Calculated results with some random noise added

cubic As1 B1 (#216), Li diffusing interstitially, zinc-blende, 1+ charge state by approximate r²SCAN => migration barrier (in all three dimensions) 1.23 eV
m-ZrO<sub>2</sub>, Mg-on-Zr substitution next to a Hf-on-Zr substitution (Mg<sub>Zr</sub>–Hf<sub>Zr</sub>) by approximate HSE06 => transition level above valence band (0/-2) 1.31 eV
4H-SiC, H interstitial next to a Cl-on-C substitution (H<sub>i</sub>–Cl<sub>C</sub>) by approximate HSE06 => transition level above valence band (+1/0) 2.48 eV
hexagonal MoS<sub>2</sub> (molybdenum sulfide) (#194), S-vacancy-assisted migration of S-site O, bulk 2H, neutral charge state by approximate r²SCAN (remark: At the highest saddle the closed shell isn't the lowest electronic state; If the spin changes on the way, to 2 unpaired electrons, the barrier in r2SCAN could be as low as 2.74 eV; If the spin changes on the way, to 2 unpaired electrons, the barrier in HSE06 could be as low as 2.54 eV) => migration barrier (within the (0 0 1) plane) 3.2 eV
ZnTe (F-43m), Al on Zn's site next to Cl on Te's site by approximate HSE06 (remark: Al_Zn–Cl_Te(-2) can rearrange into a lower defect; the host may rearrange around Al_Zn–Cl_Te(-2); Al_Zn–Cl_Te can rearrange into a lower defect; the host may rearrange around Cl_Te(-1)) => binding energy (positive if they attract) (Al_Zn(+1) + Cl_Te(-1) + 2 e⁻ → Al_Zn–Cl_Te(-2)) 0.81 eV
La2O3 (P-3m1), S migration by the interstitial mechanism, hexagonal, charge -2 by approximate r²SCAN (remark: In r2SCAN a form with the displaced host atom further from the guest, or the host further rearranged, lies up to 1.2 eV below the lowest compact form; The lowest form's or the saddle's largest moves, in the smaller cell and then in HSE06, add up to over 0.8 Å, so HSE06's value is less sure) => migration barrier (within the (0 0 1) plane) 0.96 eV
InGaZnO4 (P2/m), Sn on In's site next to a vacancy of Ga, an ordered alloy by approximate HSE06 (remark: the host may rearrange around v_Ga(0); v_Ga can rearrange into a lower defect) => binding energy (positive if they attract) (between neutral defects) 2.02 eV
TiO2 (P42/mnm), Sr migration by the vacancy mechanism, rutile, on Ti's site, paired with a vacancy of Ti, charge -6 by approximate r²SCAN (remark: The guest and the vacancy have formal charges of one sign, so they may repel, and be kept together only by the definition) => migration barrier (in all three dimensions) 2.12 eV
wurtzite AlN, missing N atom next to a Ge-on-Al substitution (V<sub>N</sub>–Ge<sub>Al</sub>) by approximate HSE06 => transition level above valence band (0/-2) 4.47 eV
cubic B1 N1 (#216), missing N atom next to a Si-on-B substitution (V<sub>N</sub>–Si<sub>B</sub>) by approximate HSE06 (remark: v_N can rearrange into a lower defect) => binding energy (positive if they attract) (Si_B(0) + v_N(-1) → Si_B–v_N(-1)) 6.46 eV
wurtzite GaN, F interstitial next to an As-on-N substitution (F<sub>i</sub>–As<sub>N</sub>) by approximate HSE06 (remark: As_N–F_i can rearrange into a lower defect; F_i can rearrange into a lower defect) => binding energy (positive if they attract) (Fermi level at the conduction band's bottom) 0.12 eV
HfZrO4 (Pc), C on O's site next to Ti on Hf's site, an ordered alloy by approximate HSE06 => binding energy (positive if they attract) (between neutral defects) 1.14 eV